Surrogate-model predictions for possibly hypothetical materials

crystal  symmetry  theory  remark  result
intermetallic Ba₄AlCd₄  P4₂/nmc  ML-r²SCAN+rVV10  -  states at Fermi level with spin-orbit coupling 0.7 per eV per atom
yttrium magnesium silver arsenide YMgAgAs₂  P3m1  ML-r²SCAN with spin–orbit coupling  -  valence spin splitting 0.0 meV
K₃Sm₃TiPdF₁₈  C2/m  ML-r2SCAN meta-GGA  -  hole density of states mass 23 m_e
K3Sc2BiO6  Cmcm  ML-r²SCAN shifted to the HSE06 gap  -  birefringence at long wavelengths 0.09
BiP₇O₁₉  Amm2  ML-r2SCAN meta-GGA  -  highest polar longitudinal frequency 1433 cm-1
Sr₄Ni₂P₄Ru₂Pb₃  Pm  ML-r2SCAN meta-GGA  -  lowest plasma frequency 1.0 eV
rubidium copper nickel fluoride RbCuNiF₅  P2₁  ML-r2SCAN meta-GGA  -  electron mass (along c) 12 m_e
AuTi₄P₂S  P6̄m2  ML-r2SCAN meta-GGA  -  mean interband ε2 from 800 to 2500 nm 40
Rb₂CaAt₂Cl₂  I4/mmm  ML-r²SCAN+rVV10  -  predicted least direct gap 3.9 eV
LaCo3V2O8(OH)2  R-3m  ML-r²SCAN+U shifted to the HSE06 gap  -  refractive index at 589 nm (across c) 2.1
BaPr2CuO5  P4/mbm  ML-r2SCAN meta-GGA  -  volume 15 Å³ per atom
amorphous C-N-W-H (22 at.% N, 17 at.% W and 16 at.% H, balance C, mass density 2.214 g cm⁻³)  -  ML-r²SCAN+rVV10  a learned potential made the glass; the potential biases the coordination  mean coordination 3